Estimates for ideal, clean interfaces

CuZn(110) on Sr-ended SrSnO3(010) (orthorhombic perovskite structure) by estimated r²SCAN+rVV10 (remark: this method failed a lab check: a work of adhesion's change between two substrates) -> interface separation energy 0.8 J m-2
YCu5(0001) deposited on MgSiAs2(001) by estimated r²SCAN+rVV10 (remark: this method failed a lab check: work of separation) -> work of separation per unit area 2.1 J m-2
TaN(10-10) (P-6m2) deposited on ThP(100) by estimated r²SCAN+rVV10 -> work of separation per unit area 1.7 J m-2
ZrRu(110) deposited on trigonal Si3N4(10-10) by estimated r²SCAN+rVV10 (remark: this method failed a lab check: work of separation) -> work of separation per unit area 3.6 J m-2
As(0001) deposited on RbLuO2(0001) by estimated r²SCAN+rVV10 (remark: this method failed a lab check: work of separation) -> work of separation per unit area 0.3 J m-2
Sc2C(01-11) deposited on NaF(100) by estimated r²SCAN+rVV10 (remark: this method failed a lab check: work of separation) -> work of separation per unit area 1 J m-2
InTe(110) deposited on LaGaO3(100) by estimated r²SCAN+rVV10 (remark: this method failed a lab check: work of separation) -> work of separation per unit area 0.6 J m-2
Pnma NiSi(001) on I4/mmm MoSi2(001) by estimated r²SCAN+rVV10 -> work of separation per unit area 2.9 J m-2
Ni(001) deposited on BaO-terminated BaSnO3(001) (cubic perovskite type) by estimated r²SCAN+rVV10 (remark: this method failed a lab check: a work of adhesion's change between two substrates) -> interface separation energy 1 J m-2
R-3 MgPdF6(01-12) on P21/c TaON(100) by estimated r²SCAN+rVV10 -> work of separation per unit area 1.4 J m-2
MgCu2(100) deposited on NbIr(101) by estimated r²SCAN+rVV10 -> work of separation per unit area 3.3 J m-2
Dy(0001) deposited on LiGa(100) by estimated r²SCAN+rVV10 -> work of separation per unit area 2.1 J m-2